Q: What does ML-r2SCAN+rVV10 with HSE06 band edges give for P-4m2 HgCdTe2(100) [zincblende (110)] on Pnma MgB4(101), fit 3?
A: The valence band step from MgB<sub>4</sub> to HgCdTe<sub>2</sub> is -0.98 eV.

Task: estimate the ML-r2SCAN+rVV10 with HSE06 band edges result for GaN (110) (F-43m)/Bi<sub>2</sub>Se<sub>3</sub>O<sub>10</sub> (11-1) (C2/c).
Answer: valence band step from Bi<sub>2</sub>Se<sub>3</sub>O<sub>10</sub> to GaN 1.52 eV

Q: What does ML-r2SCAN+rVV10 with HSE06 band edges give for Cu<sub>2</sub>GeS<sub>3</sub> (010) (Cc)/Si (100) (Fd-3m)?
A: The valence band step from Si to Cu<sub>2</sub>GeS<sub>3</sub> is -0.02 eV.

Q: What does ML-r2SCAN+rVV10 with HSE06 band edges give for MgO (100) (Fm-3m)/CuInSe<sub>2</sub> (110) (I-42d)?
A: The valence band step from CuInSe<sub>2</sub> to MgO is -1.66 eV.